Estimates for ideal, clean interfaces

ML-predicted r2SCAN+rVV10 run on Hf5Ge3(10-10) (P63/mcm) deposited on TaB(001) (Cmcm) finished: work per unit area to separate the interface into two free surfaces = 5.03 J m⁻²
ML-predicted r2SCAN+rVV10 run on V(110) (Im-3m) deposited on Ba3SnO(100) (Pm-3m) finished: work per unit area to separate the interface into two free surfaces = 2.03 J m⁻²
ML-predicted r2SCAN+rVV10 run on Ge3N4(10-10) (P31c) deposited on LaRhO3(001) (Pnma) finished: work per unit area to separate the interface into two free surfaces = 2.22 J m⁻²
ML-predicted r2SCAN+rVV10 run on VB2(10-11) (P6/mmm) deposited on PrH2(110) (Fm-3m) finished: work per unit area to separate the interface into two free surfaces = 1.85 J m⁻²
ML-predicted r2SCAN+rVV10 run on LaMg3(111) (Fm-3m) deposited on Ti3SiC2(0001) (P63/mmc) finished: work per unit area to separate the interface into two free surfaces = 3.18 J m⁻²
ML-predicted r2SCAN+rVV10 run on TaN(100) (Fm-3m) deposited on BaS3(001) (P-421m) (remark: this method failed a lab check: work of separation) finished: work per unit area to separate the interface into two free surfaces = 1.63 J m⁻²
ML-predicted r2SCAN+rVV10 run on Na2Se(110) (Fm-3m) deposited on SiO2(001) (P41212) finished: work per unit area to separate the interface into two free surfaces = 1.66 J m⁻²
ML-predicted r2SCAN+rVV10 run on Fm-3m Pt(100) on P63/mmc WS2(0001) (remark: this method failed a lab check: work of separation) finished: work per unit area to separate the interface into two free surfaces = 1.56 J m⁻²
ML-predicted r2SCAN+rVV10 run on CoSi2(111) (Fm-3m) deposited on TiSe2(0001) (P-3m1) finished: work per unit area to separate the interface into two free surfaces = 0.5 J m⁻²
ML-predicted r2SCAN+rVV10 run on Sb(0001) in contact with BeAl2O4(101) (olivine structure) (remark: this method failed a lab check: a work of adhesion's change between two substrates) finished: reversible work per unit area to separate the interface into two free surfaces = 0.39 J m⁻²
ML-predicted r2SCAN+rVV10 run on Ga(010) in contact with K-terminated KMgF3(001) (cubic perovskite structure) (remark: this method failed a lab check: a work of adhesion's change between two substrates) finished: reversible work per unit area to separate the interface into two free surfaces = 0.3 J m⁻²
ML-predicted r2SCAN+rVV10 run on ThSe(100) (Fm-3m) deposited on NbAu2(10-11) (P6/mmm) finished: work per unit area to separate the interface into two free surfaces = 2.3 J m⁻²
ML-predicted r2SCAN+rVV10 run on Ba(110) on ZnO(11−20) (wurtzite structure) (remark: this method failed a lab check: a work of adhesion's change between two substrates) finished: reversible work per unit area to separate the interface into two free surfaces = 1.51 J m⁻²
ML-predicted r2SCAN+rVV10 run on PtSi(011) (Pnma) deposited on Ga(001) (Cmce) finished: work per unit area to separate the interface into two free surfaces = 1.64 J m⁻²
ML-predicted r2SCAN+rVV10 run on ScNi2(110) (Fd-3m) deposited on Co2Si(100) (Pnma) finished: work per unit area to separate the interface into two free surfaces = 4.95 J m⁻²
ML-predicted r2SCAN+rVV10 run on RuAl(100) (Pm-3m) deposited on Pd(111) (Fm-3m) finished: work per unit area to separate the interface into two free surfaces = 4.52 J m⁻²